{"compound": "RbTbS2(10-14) deposited on CdZnTe2(100) [zincblende (110)]", "method": "ML-r2SCAN+rVV10 with HSE06 band edges", "remark": "4f levels left out", "ΔEv (RbTbS2 relative to CdZnTe2) [eV]": -1.0}
{"compound": "rubidium magnesium tin phosphide (Rb2Mg3SnP4)", "space_group": "Ibam, no. 72", "system": "(1 0 0) facet", "method": "ML-r2SCAN meta-GGA", "VBM depth below vacuum [eV]": 3.7}
{"compound": "Ba10 Mg5 Mo2 O30 W3", "space_group": "I4/m, no. 87", "method": "ML-r2SCAN meta-GGA", "average electron effective mass [m_e]": 1.9}
{"compound": "amorphous In0.43Hf0.18Ge0.39 alloy", "method": "ML-r2SCAN with HSE06's shift", "remark": "a learned potential made the glass; this method failed a lab check", "predicted optical band gap Eg from the Tauc plot [eV]": 1.1}
{"compound": "Sb", "space_group": "R-3m, no. 166", "system": "dilute solid solution of silver", "method": "ML-r2SCAN+rVV10", "solution energy referenced to the solute's elemental chemical potential [eV]": 0.9}
{"compound": "a-Si0.03As0.51Te0.46", "method": "ML-r2SCAN+rVV10", "remark": "a learned potential made the glass", "energy of formation from the elements [eV/atom]": 0.1}
{"compound": "rubidium silver bromide (RbAgBr2)", "space_group": "P-42m, no. 111", "method": "ML-r2SCAN+rVV10", "formation energy from the elements [eV/atom]": -1.2}
{"compound": "a-Si0.03As0.29Te0.68", "method": "ML-r2SCAN+D3", "remark": "a learned potential made the glass", "form. energy [eV/atom]": 0.1}
{"compound": "calcium rhenium oxide (CaRe2O8)", "space_group": "P-3m1, no. 164", "method": "ML-r2SCAN+rVV10", "formation energy from the elements [eV/atom]": -2.2}
{"compound": "SrH2(001) deposited on InS(010)", "method": "ML-r2SCAN+rVV10 with HSE06 band edges", "ΔEv (SrH2 relative to InS) [eV]": -1.0}
{"compound": "BaGa2O6", "space_group": "P-31m", "method": "ML-r2SCAN, quasi-harmonic to first order", "mean linear thermal expansion coefficient at 300 K from r2SCAN [10⁻⁶/K]": 7}
{"compound": "I41/a CaMoO4(001) on Fm-3m CaS(100)", "method": "ML-r2SCAN+rVV10 with HSE06 band edges", "ΔEv (CaMoO4 relative to CaS) [eV]": -2.9}
{"compound": "strontium neptunium titanium oxide (SrNpTiO6)", "space_group": "P-31c, no. 163", "method": "ML-r2SCAN+U", "average electron effective mass [m_e]": 19}
{"compound": "tantalum titanium nitride (TaTiN2)", "space_group": "R-3m, no. 166", "system": "(10-14) facet", "method": "ML-r2SCAN meta-GGA", "energy of hydrogen adsorption with the regularized-restored SCAN (r²SCAN) functional [eV]": -0.5}
{"compound": "a-In0.47Lu0.32Mg0.21O1.395", "method": "ML-r2SCAN+rVV10", "remark": "a learned potential made the glass", "energy of formation from the elements [eV/atom]": -2.6}
{"compound": "intermetallic Sm2Cu2In", "space_group": "P4/mbm, no. 127", "method": "ML-r2SCAN meta-GGA", "shear modulus μ [GPa]": 29}
{"compound": "MgTiPtCu", "space_group": "F-43m", "method": "ML-r2SCAN meta-GGA", "plasma energy [eV]": 4.0}
{"compound": "intermetallic Nb4W2Mo3", "space_group": "P-3m1, no. 164", "system": "diffusion of interstitial niobium, path: the easiest", "method": "ML-r2SCAN on a learned potential's paths", "diffusion energy barrier [eV]": 0.4}
{"compound": "Mo2 Nb1 S7 Se2 V1(0 1 0) surface", "space_group": "Cm, no. 8", "method": "ML-r2SCAN meta-GGA", "electron work function [eV]": 5.4}
{"compound": "a-Y0.53Bi0.32Hf0.15O1.575", "method": "ML-r2SCAN meta-GGA", "remark": "a learned potential made the glass", "DC dielectric constant": 21}
{"compound": "scandium ruthenium silicide (Sc2RuSi2)", "space_group": "C2/m, no. 12", "method": "ML-r2SCAN meta-GGA", "predicted energy gap [eV]": 0.0}
{"compound": "intermetallic Sc2VCo3", "space_group": "R-3m, no. 166", "method": "ML-r2SCAN meta-GGA", "bulk resistivity at room temperature [uOhm cm]": 17}
{"compound": "film of Ti2AlC(0001) on Y3GaO6(110)", "method": "ML-r2SCAN+rVV10", "remark": "this method failed a lab check", "ideal work of separation [J m⁻²]": 2.2}
{"compound": "Al2 Ge1 Li2 O8 Ti1", "space_group": "P222_1, no. 17", "method": "ML-r2SCAN meta-GGA", "formation energy from the elements [eV/atom]": -2.8}
{"compound": "a-As0.06Sb0.16Se0.78", "method": "ML-HSE06 hybrid DFT", "remark": "a learned potential made the glass", "predicted band gap excluding tail states [eV]": 1.7}
{"compound": "intermetallic La3Sc3Al5Cu3", "space_group": "Cmc2_1, no. 36", "method": "ML-r2SCAN meta-GGA", "formation energy from the elements [eV/atom]": -0.4}
{"compound": "film of NbIr3(110) on HfGeO4(001)", "method": "ML-r2SCAN+rVV10", "remark": "this method failed a lab check", "ideal work of separation [J m⁻²]": 2.1}
{"compound": "Sr3Li4Sn4", "space_group": "Fmm2", "method": "ML-r2SCAN meta-GGA", "bulk elastic modulus [GPa]": 32}
{"compound": "film of ScAl3(110) on Ac(100), fit 4", "method": "ML-r2SCAN+rVV10", "remark": "this method failed a lab check", "ideal work of separation [J m⁻²]": 2.0}
{"compound": "strontium indium silicide (Sr2InSi)", "space_group": "P2_1/m, no. 11", "method": "ML-r2SCAN meta-GGA", "shear modulus μ [GPa]": 26}
{"compound": "a-Ta0.65Si0.35O2.325", "method": "ML-r2SCAN meta-GGA", "remark": "a learned potential made the glass", "DC dielectric constant": 11}
{"compound": "ZnO(10-10)/TaAl3 interface", "method": "ML-r2SCAN with HSE06 band edges", "remark": "this method failed a lab check", "φBn [eV]": -0.4}